Estimates from a network trained on simulations for known or invented materials.

Calculations on Be3In2Se6 (No. 156) with ML-r²SCAN+rVV10 yield a predicted band-gap energy of 0.48 eV.
With ML-DFT (r2SCAN), we obtain for RaSr2Pd6O12 (Pmma) a predicted band-gap energy of 0.00 eV.